Surrogate-model predictions

compound, space group, case, method, remark, result
wurtzite AlN, P6_3mc, Fe–vacancy defect pair (FeAl–VAl), estimated HSE06, -, "binding energy ((Fe_Al–V_Al)^{2-} from Fe_Al^{0} + V_Al^{2-}, isolated defects minus complex) 0.4 eV"
β-Ga2O3, -, "migration of the Cd interstitial, charge state +2", ML-r²SCAN, -, migration barrier 0.58 eV
4H-SiC, -, "C-vacancy-assisted migration of C-site Re, charge state +1", ML-r²SCAN, -, migration barrier 4.94 eV
YF3, Pnma, "S migration by the interstitial mechanism, orthorhombic, charge 0", ML-HSE06, -, migration barrier 0.66 eV
cubic C, Fd-3m, Se–Li defect pair (Se_C–Li_i), ML-HSE06, shallow levels aren't counted, (3+/2+) CTL above the VBM 0.92 eV
alpha-GaN, -, Sn–Be defect pair (Sn_Ga–Be_i), ML-HSE06, -, "binding energy ((Sn_Ga–Be_i)^{3+} from Sn_Ga^{1+} + Be_i^{2+}, isolated defects minus complex) -1.06 eV"
orthorhombic HfO2, Pca2_1, Be–vacancy defect pair (BeHf–VO), surrogate HSE06, shallow levels aren't counted, (2+/0) CTL above the VBM 1.23 eV
monoclinic HfZrO4, Pc, "Ag–In defect pair (AgHf–InHf), modeled as an ordered alloy", estimated HSE06, -, "binding energy ((Ag_Hf–In_Hf)^{0} from Ag_Hf^{0} + In_Hf^{0}, isolated defects minus complex) 0.77 eV"